Rh$_2$SiAs (space group Pmc2$_1$, #26), (0 1 0)-oriented surface by ML-r2SCAN+rVV10 => surface energy 1.74 J/m²
Ti4C (space group P2/m), (20-1) surface by ML-r2SCAN => surface energy 2.14 J/m²